Machine-learning estimates, not calculations

| Formula | Functional | Remark | Work of separation [J/m²] |
|---|---|---|---|
| NbN(10$\bar{1}$0) [P$\bar{6}$m2] on a Ti$_3$Al(10$\bar{1}$0) [P6$_3$/mmc] substrate | estimated r²SCAN+rVV10 | - | 4.07 |
| ErMg(100) [Pm$\bar{3}$m] on a Sr$_2$TiO$_4$(001) [I4/mmm] substrate | estimated r²SCAN+rVV10 | this method failed a lab check: work of separation | 2.31 |
| Nb$_3$Te$_4$(10$\bar{1}$0) [P6$_3$/m] on a TiGa$_3$(001) [I4/mmm] substrate | estimated r²SCAN+rVV10 | - | 1.64 |
| CuAu$_3$(110) [Pm$\bar{3}$m] on a Ti$_3$InN(100) [Pm$\bar{3}$m] substrate | estimated r²SCAN+rVV10 | - | 3.12 |
| Ia-3 Y2O3(110) on P-43m Cu3VS4(110) | estimated r²SCAN+rVV10 | - | 1.06 |
| Nb$_2$GaC(0001) [P6$_3$/mmc] on an Al(100) [Fm$\bar{3}$m] substrate | estimated r²SCAN+rVV10 | - | 4.08 |
| P63/mmc LiNbO2(0001) on Pnnm FeAs2(010) | estimated r²SCAN+rVV10 | - | 0.89 |
| P-31m CdAs2O6(10-10) on F-43m BP(100) | estimated r²SCAN+rVV10 | - | 3.17 |